Calculated results with some random noise added

monoclinic HfO2 in P21/c, Sc on Hf's site next to Y on Hf's site / approximate HSE06 / binding energy (positive if they attract) (Sc_Hf(-1) + Y_Hf(-1) → Sc_Hf–Y_Hf(-2)): -0.09 eV
zinc-blende ZnS, nearest-neighbor Na_Zn–Al_Zn pair / approximate HSE06 / binding energy (positive if they attract) (Al_Zn(+1) + Na_Zn(-1) → Al_Zn–Na_Zn(0)): 0.24 eV